Within ML-r2SCAN+rVV10, amorphous C oxynitride with 90% N (remark: a learned potential made the glass) is found to have a Young modulus of 75 GPa. non-crystalline Si/Sn-doped ZnO (15 cation % Si and 6 cation % Sn) was studied in ML-r2SCAN+rVV10 (remark: a learned potential made the glass), where its Young modulus equals 91 GPa. non-crystalline silicon-arsenic-antimony-tellurium (11 at.% Si, 10 at.% As, 19 at.% Sb and 60 at.% Te) was studied in ML-r2SCAN+rVV10 (remark: a learned potential made the glass), where its Young modulus equals 18.9 GPa. Within ML-r2SCAN+rVV10, amorphous C68Si27O5 at 2.632 g/cm³ (remark: a learned potential made the glass) is found to have a Young modulus of 238 GPa. Within ML-r2SCAN+rVV10, amorphous Si30As19Se51 (remark: a learned potential made the glass) is found to have a Young modulus of 17.0 GPa. Within ML-r2SCAN+rVV10, non-crystalline Y-Si-B-O (cation ratio Y:Si:B = 47:29:24) (remark: a learned potential made the glass) is found to have a Young modulus of 89 GPa. Within ML-r2SCAN+rVV10, non-crystalline silicon-arsenic-selenium (16 at.% Si, 17 at.% As and 67 at.% Se) (remark: a learned potential made the glass) is found to have a Young modulus of 12.5 GPa. non-crystalline Al-Mg-Ti-O (cation ratio Al:Mg:Ti = 63:31:6) was studied in ML-r2SCAN+rVV10 (remark: a learned potential made the glass), where its Young modulus equals 137 GPa. amorphous cobalt-niobium-iron (62 at.% Co, 24 at.% Nb and 14 at.% Fe) was studied in ML-r2SCAN (remark: a learned potential made the glass; the modulus is about 15% above a fully relaxed glass's), where its Young modulus equals 156 GPa. non-crystalline Sn-W-In-O (cation ratio Sn:W:In = 52:27:21) was studied in ML-r2SCAN+rVV10 (remark: a learned potential made the glass), where its Young modulus equals 94 GPa. Within ML-r2SCAN+rVV10, amorphous Si85B15 at 3.084 g/cm³ (remark: a learned potential made the glass) is found to have a Young modulus of 185 GPa. Within ML-r2SCAN+rVV10, amorphous Ta61Fe39 oxide (remark: a learned potential made the glass) is found to have a Young modulus of 90 GPa. non-crystalline Ti-doped P2O5 (24 cation % Ti) was studied in ML-r2SCAN+rVV10 (remark: a learned potential made the glass), where its Young modulus equals 62 GPa. non-crystalline zirconium-carbon (17 at.% Zr and 83 at.% C, 2.180 g/cm3) was studied in ML-r2SCAN+rVV10 (remark: a learned potential made the glass), where its Young modulus equals 206 GPa. Within ML-r2SCAN+rVV10, non-crystalline indium-hydrogen (51 at.% In and 49 at.% H, 2.048 g/cm3) (remark: a learned potential made the glass) is found to have a Young modulus of 54 GPa. non-crystalline germanium-phosphorus-tellurium (40 at.% Ge, 35 at.% P and 25 at.% Te) was studied in ML-r2SCAN+rVV10 (remark: a learned potential made the glass), where its Young modulus equals 39.5 GPa.